Values estimated by a neural network for real and hypothetical materials

ML-r2SCAN with HSE06 band edges gives Ca on Sc's site in ScAlO3 (space group Pnma) (in the growth that favours it most) (remark: further charges may be stable) a formation energy with the Fermi level at midgap of -0.04 eV. ML-r2SCAN with HSE06 band edges predicts that interstitial H in Mg6TiO8 (space group Fm-3m) (in the growth that favours it most) (remark: further charges may be stable) has a formation energy with the Fermi level at midgap of 0.57 eV. ML-r2SCAN+rVV10 with HSE06 band edges predicts that substitutional La on the Ba site (La<sub>Ba</sub>) in Ba<sub>2</sub>GaSiP (space group #11) (under the most favorable growth conditions for the defect) (remark: further charges may be stable) has a formation energy with the Fermi level at midgap of 0.18 eV. ML-r2SCAN with HSE06 band edges predicts that interstitial Sr (Sr<sub>i</sub>) in ordered Sr<sub>0.5</sub>Ba<sub>1.5</sub>Ge (space group #26) (under the most favorable growth conditions for the defect) (remark: further charges may be stable) has a formation energy with the Fermi level at midgap of 1.46 eV. an ML model of the study of a defect (r2SCAN+rVV10, against HSE06's band edges) gives H at an interstitial site (H<sub>i</sub>) in Te (space group #152) (remark: further charges may be stable) a ΔE<sub>f</sub> of the defect at midgap under optimal growth conditions for its formation of 1.69 eV. ML-r2SCAN with HSE06 band edges gives P on S's site in Ag2CdZn3Ga2S8 (space group P1) (in the growth that favours it most) (remark: further charges may be stable) a formation energy with the Fermi level at midgap of 1.16 eV. ML-r2SCAN+rVV10 with HSE06 band edges gives Hf on Cd's site in AgCd2BS4 (space group I-42m) (in the growth that favours it most) (remark: further charges may be stable) a formation energy with the Fermi level at midgap of 2.29 eV. ML-r2SCAN with HSE06 band edges predicts that interstitial Ag in Zn8SSe7 (space group F-43m) (in the growth that favours it most) (remark: further charges may be stable) has a formation energy with the Fermi level at midgap of 1.64 eV. ML-r2SCAN with HSE06 band edges gives a Ti vacancy defect (Vac<sub>Ti</sub>) in Sc<sub>2</sub>TiS<sub>5</sub> (space group #62) (under the most favorable growth conditions for the defect) (remark: further charges may be stable) a formation energy with the Fermi level at midgap of 2.23 eV. ML-r2SCAN with HSE06 band edges gives a Cd antisite on the Se site (Cd<sub>Se</sub>) in CdSe (space group #186) (under the most favorable growth conditions for the defect) (remark: further charges may be stable) a formation energy with the Fermi level at midgap of 1.24 eV. ML-r2SCAN with HSE06 band edges gives substitutional Co on the Sc site (Co<sub>Sc</sub>) in Sc<sub>2</sub>Si<sub>2</sub>O<sub>7</sub> (space group #12) (under the most favorable growth conditions for the defect) (remark: further charges may be stable) a formation energy with the Fermi level at midgap of 0.81 eV. ML-r2SCAN+rVV10 with HSE06 band edges predicts that substitutional Cl on the O site (Cl<sub>O</sub>) in ZrMo<sub>2</sub>O<sub>8</sub> (space group #12) (under the most favorable growth conditions for the defect) (remark: further charges may be stable) has a formation energy with the Fermi level at midgap of 0.23 eV. ML-r2SCAN with HSE06 band edges gives Si substituting for Bi in Ti2Ni2AlBi (space group I-42d) (at the defect's most favorable μ limit) (remark: further charges may be stable) a formation energy with the Fermi level at midgap of 0.97 eV. an ML model of the study of a defect (r2SCAN+rVV10, against HSE06's band edges) gives H at an interstitial site (H<sub>i</sub>) in Mg<sub>2</sub>CdSe<sub>3</sub> (space group #9) (remark: further charges may be stable) a ΔE<sub>f</sub> of the defect at midgap under optimal growth conditions for its formation of 1.84 eV. ML-r2SCAN with HSE06 band edges predicts that interstitial H in In3AlP4 (space group P-43m) (in the growth that favours it most) (remark: further charges may be stable) has a formation energy with the Fermi level at midgap of 1.82 eV. an ML model of the study of a defect (r2SCAN, against HSE06's band edges) predicts that interstitial O (O<sub>i</sub>) in RaSr<sub>3</sub>Ti<sub>4</sub>O<sub>12</sub> (space group #123) (remark: further charges may be stable) has a ΔE<sub>f</sub> of the defect at midgap under optimal growth conditions for its formation of 2.53 eV. ML-r2SCAN with HSE06 band edges gives H at an interstitial site (H<sub>i</sub>) in Ca<sub>3</sub>Ga<sub>3</sub>NbSi<sub>2</sub>O<sub>14</sub> (space group #150) (under the most favorable growth conditions for the defect) (remark: further charges may be stable) a formation energy with the Fermi level at midgap of 0.22 eV. ML-r2SCAN+rVV10 with HSE06 band edges predicts that a Sb vacancy defect (Vac<sub>Sb</sub>) in NaSb<sub>2</sub> (space group #12) (under the most favorable growth conditions for the defect) (remark: further charges may be stable) has a formation energy with the Fermi level at midgap of 0.78 eV. ML-r2SCAN+rVV10 with HSE06 band edges gives substitutional H on the Se site (H<sub>Se</sub>) in Y<sub>7</sub>Al<sub>3</sub>Cd<sub>3</sub>Sb<sub>3</sub>As<sub>3</sub>Se<sub>9</sub> (space group #2) (under the most favorable growth conditions for the defect) (remark: further charges may be stable) a formation energy with the Fermi level at midgap of 1.58 eV. ML-r2SCAN with HSE06 band edges predicts that interstitial O (O<sub>i</sub>) in GeO<sub>2</sub> (space group #136) (under the most favorable growth conditions for the defect) (remark: further charges may be stable) has a formation energy with the Fermi level at midgap of 5.25 eV. ML-r2SCAN with HSE06 band edges predicts that substitutional Mg on the Li site (Mg<sub>Li</sub>) in Li<sub>2</sub>CN<sub>2</sub> (space group #139) (under the most favorable growth conditions for the defect) (remark: further charges may be stable) has a formation energy with the Fermi level at midgap of 0.68 eV. an ML model of the study of a defect (r2SCAN, against HSE06's band edges, with one trapped carrier's self-interaction removed) predicts that substitutional Sr on the Y site (Sr<sub>Y</sub>) in YAgO<sub>2</sub> (space group #166) (remark: further charges may be stable) has a ΔE<sub>f</sub> of the defect at midgap under optimal growth conditions for its formation of 0.13 eV. an ML model of the study of a defect (r2SCAN+rVV10, against HSE06's band edges) predicts that substitutional Li on the Mg site (Li<sub>Mg</sub>) in Mg<sub>3</sub>Se<sub>2</sub>S (space group #9) (remark: further charges may be stable) has a ΔE<sub>f</sub> of the defect at midgap under optimal growth conditions for its formation of 0.33 eV. ML-r2SCAN with HSE06 band edges predicts that a Si vacancy defect (Vac<sub>Si</sub>) in InSiSe<sub>3</sub> (space group #148) (under the most favorable growth conditions for the defect) (remark: further charges may be stable) has a formation energy with the Fermi level at midgap of 1.41 eV. an ML model of the study of a defect (r2SCAN+rVV10, against HSE06's band edges) predicts that H at an interstitial site (H<sub>i</sub>) in Sr<sub>3</sub>Al<sub>2</sub>N<sub>4</sub> (space group #52) (remark: further charges may be stable) has a ΔE<sub>f</sub> of the defect at midgap under optimal growth conditions for its formation of 0.64 eV. an ML model of the study of a defect (r2SCAN, against HSE06's band edges) predicts that interstitial B in C15H17NO2S (space group P-1) (remark: further charges may be stable) has a ΔE<sub>f</sub> of the defect at midgap under optimal growth conditions for its formation of 4.26 eV. ML-r2SCAN with HSE06 band edges gives substitutional K on the Ba site (K<sub>Ba</sub>) in BaGaF<sub>5</sub> (space group #19) (under the most favorable growth conditions for the defect) (remark: further charges may be stable) a formation energy with the Fermi level at midgap of -1.21 eV. an ML model of the study of a defect (r2SCAN, against HSE06's band edges) predicts that Ir on O's site in WO3 (space group Pbcm) (remark: further charges may be stable) has a ΔE<sub>f</sub> of the defect at midgap under optimal growth conditions for its formation of 0.18 eV. ML-r2SCAN with HSE06 band edges gives Po vacancy in Ca4OPo3 (space group Pmn21) (in the growth that favours it most) (remark: further charges may be stable) a formation energy with the Fermi level at midgap of 0.56 eV. ML-r2SCAN with HSE06 band edges predicts that substitutional Mg on the Cu site (Mg<sub>Cu</sub>) in LaCuO<sub>2</sub> (space group #166) (under the most favorable growth conditions for the defect) (remark: further charges may be stable) has a formation energy with the Fermi level at midgap of 2.74 eV. ML-r2SCAN+rVV10 with HSE06 band edges predicts that substitutional N on the Te site (N<sub>Te</sub>) in CaAl<sub>2</sub>Te<sub>4</sub> (space group #125) (under the most favorable growth conditions for the defect) (remark: further charges may be stable) has a formation energy with the Fermi level at midgap of 2.70 eV. an ML model of the study of a defect (r2SCAN+rVV10, against HSE06's band edges) gives Sr_{K} in potassium manganese oxide (KMnO4) (space group Pnma) (remark: further charges may be stable) a ΔE<sub>f</sub> of the defect at midgap under optimal growth conditions for its formation of -0.32 eV.